| compound | symmetry | case | method | remark | formation energy for E_F in the middle of the band gap [eV] |
|---|---|---|---|---|---|
| InGaO3 | R3m | O vacancy, in the growth that favours it most | ML-r2SCAN with HSE06 band edges | further charges may be stable | -1.16 |